Rough figures, taken from calculations and perturbed at random.

For reference, the approximate HSE pairing energy for neutral pair from neutral constituents (positive means attraction) for O_C–V_C in 4H-SiC is 2.5 eV.
[approximate r²SCAN+rVV10 with HSE06 band edges] The Ec(AlF3) - Ec(MgF2) for MgF2(100) covered by AlF3(01-12) is 0.77 eV.
The approximate r²SCAN+rVV10 with HSE06 band edges functional places the Ev(Cu3VS4) - Ev(YCrO3) for YCrO3(100) covered by Cu3VS4(110) at about 1.3 eV.
Our approximate r²SCAN+rVV10 with HSE06 band edges estimate of the Ec(SnO2) - Ec(FeP2) for P42/mnm SnO2(101) on Pnnm FeP2(001) is about -2.09 eV.
In this work, the Ec(MgS) - Ec(Zn0.25Mg0.75S0.9375Te0.0625) for Zn0.25Mg0.75S0.9375Te0.0625/MgS on GaAs(001) at the approximate HSE06 + SOC level is 0.3 eV.
Property: Ev(Zn0.0625Mg0.9375S0.4375Se0.5625) - Ev(In0.8125Al0.1875As0.125P0.875); system: Zn0.0625Mg0.9375S0.4375Se0.5625/In0.8125Al0.1875As0.125P0.875, coherently strained to (110)-oriented ZnS0.375Te0.625; approximate HSE06 + SOC value: -1.69 eV.
Going by approximate r²SCAN, the pairing energy for (Ba_Hf–C_O)⁴⁻ formed from Ba_Hf²⁻ + C_O²⁻ (positive means attraction) for Ba_Hf–C_O in monoclinic HfO2 should be about -2.0 eV.
System: CdP2(100) covered by WS2(0001); functional: approximate r²SCAN+rVV10 with HSE06 band edges; Ev(WS2) - Ev(CdP2): 0.1 eV.
Turning to F hopping between interstitial positions in rhombohedral LaAlO3 (charge state +1) (remark: r2SCAN's barrier changed by +0.34 eV from the smaller supercell to the larger, so it may not be converged in the cell's size; At the highest saddle the closed shell isn't the lowest electronic state), the approximate r²SCAN upper bound on the 3D migration barrier amounts to about 2.6 eV.
Approximate HSE06 + SOC electron injection barrier shift for sample 2 of the contact of amorphous Ti0.62(Si,Ge)0.38 on Si0.5Ge0.5 with Ge replaced by Al at plane 3, site 4 (3 Ge and 1 Si neighbours): 0.41 eV.
For La on Hf's site next to N on O's site in HfO2 (Pca21), the lowest energy found at a separation of 4.59 Å relative to the nearest-neighbor pair (charge state -2) expected from approximate r²SCAN is about -0.03 eV.
Question: For diffusion of the Ti_Ni-V_Ni complex in fcc Ni, what is the monovacancy formation energy in approximate r²SCAN? Answer: 1.6 eV.
System: C_N–P_Si in sinoite (Si2N2O); functional: approximate PBE0; (+/0) CTL above the VBM: 2.02 eV.
The approximate r²SCAN result for the unrelaxed W_sep of Cr3Mo deposited on SiO2 (remark: a learned potential made the glass) is about 1.68 J m-2.
For the upper bound on the 3D migration barrier of diffusion of the B_C-V_C complex in 4H-SiC (charge state -1), approximate r²SCAN yields 4.29 eV.
With approximate HSE, the pairing energy for Fermi energy at the valence band edge (positive means attraction) for N_O–Li_i in wurtzite ZnO (remark: N_O–Li_i(+4) may not be converged; the host may rearrange around N_O(+3)) is about -1.3 eV.
The entry for Y_Hf–Zr_Hf in monoclinic HfO2 (remark: the host may rearrange around Y_Hf(+1)) records the approximate PBE0 pairing energy for (Y_Hf–Zr_Hf)⁺ formed from Y_Hf⁺ + Zr_Hf⁰ (positive means attraction) as about 0.1 eV.
